{"formula": "tetragonal Cd2SnGeP4", "sg": "I-4, tetragonal", "xc": "ML-r2SCAN", "m_h [m0]": 0.41}